Estimates, from a fitted model

For each compound: ML-estimated lattice constant a [Å]; ML-estimated bulk modulus K [GPa]; ML-estimated average volume per atom [Å³]; ML-estimated melting temperature [K]; ML-estimated modulus of rigidity [GPa]
Mg0.9Li0.1 (P63/mmc) = 7.44, 33.2, 23, 824, 20
Ca2.8Y1.2Bi3 (I-43d, cubic) = 8.52, 44.1, 31, 1642, 26
Mn15Ir2B15 (Pm-3m) = 5.208, 220, 8.9, 1907, 140
Fe2Se3O12 (R-3) = 7.71, 47.5, 13.6, 937, 30
Al8Cr4Tb (I4/mmm, tetragonal) = 7.61, 109, 15.8, 1661, 77
SnPd2Ce (Fm-3m, cubic) = 6.35, 97, 20, 1566, 28
Pd3AlSr2 (R-3m, rhombohedral) = 5.978, 77, 21, 1349, 30
BiAs (Fm-3m, cubic) = 4.885, 46.7, 28, 720, 25
RbCTaO (I4/mcm, tetragonal) = 5.165, 86, 18.2, 1773, 48
BaLiH3Ni (P63/mmc, hexagonal) = 4.594, 38.6, 13.1, 946, 28
HFe0.4Mn1.6Te4 (Fd-3m) = 10.40, 37.2, 24, 879, 15
Sn3GaTa5 (P63/mcm, hexagonal) = 8.29, 162, 18.6, 1857, 78
Sn0.4SeO0.6 (Fm-3m) = 7.59, 36.2, 21, 794, 19
BaH8C2S2I2O4 (P3221, trigonal) = 8.73, 12.1, 16.3, 526, 6.2
Co12Nb2B7 (P-6, hexagonal) = 7.78, 267, 9.6, 1714, 130
KGdO6Si2 (Pm-3m, cubic) = 6.091, 107, 12.9, 1664, 56